Surrogate-model predictions for materials that may not exist (not first-principles results):

Calculations on SrHfTeO6 [P-31c] with ML-r²SCAN yield a θD (from mean phonon frequency) of 698 K.